ML-r2SCAN+rVV10 predicts that monolayer h-BN on Re(0001) has an unrelaxed W_sep of 0.89 J m-2. ML-HSE06 predicts that the (010) surface of InPO4 in Pnma (from the bulk band edges) has a VBM depth below vacuum of 9.63 eV. ML-r2SCAN gives amorphous AlSiTiOx (Al:Si:Ti = 66:25:9) (remark: a learned potential made the glass) a form. energy of -3.07 eV atom⁻¹. ML-r2SCAN+rVV10 with HSE06 band edges gives Fm-3m Ag(100) on Pnma CsPbBr3(010) (remark: this method failed a lab check) an electron barrier height of 0.45 eV. ML-r2SCAN gives the (11-20) BaSrCaMgSi2O8 surface in P3m1 (from the bulk band edges) a VBM depth below vacuum of 6.48 eV. ML-r2SCAN+rVV10 predicts that titanium disilicide (001) [Fddd] on barium tritelluride (100) (remark: this method failed a lab check) has an interfacial work of separation of 1.31 J m-2. ML-r2SCAN with HSE06 band edges predicts that NiSb2 on ZnSe(001) (remark: this method failed a lab check) has an electron barrier height of 1.35 eV. ML-r2SCAN+rVV10 predicts that ordered CaTe0.5S0.5 in Cm has a mean κ_lat at 300 K with no phonon–isotope scattering (r2SCAN phonon BTE) of 2.67 W/m·K.